Wherever a method is named below, the value is a machine-learned estimate of what it would give, not a calculation or measurement. Some random noise has been added.

Applied to the C_{i}–Ti_{i} pair in zinc-blende GaAs (F-43m, no. 216), estimated HSE06 hybrid DFT gives the binding energy (positive if they attract) (between neutral defects) as about 2.6 eV.
The table lists the estimated r2SCAN meta-GGA relaxed separation work for the Ru(0001)/BaO-terminated BaSnO3(001) (cubic perovskite structure) junction incorporating a sheet density of 9.8e14 B atoms per cm² (remark: not checked against measurements) as 2.14 J m-2.
In this work, the interfacial work of separation for an interface holding Zr at an areal density of 8.0 nm^-2 between Cr(110) and HfO2(101) (tetragonal zirconia structure) (remark: not checked against measurements) at the estimated r2SCAN meta-GGA level is 1.7 J m-2.
Checked the estimated r2SCAN meta-GGA segregation energy per dopant atom for Zn substituting for Si at the interface between Nb3Ge and Si(001) (remark: an idealized interface) and got about -1.6 eV.
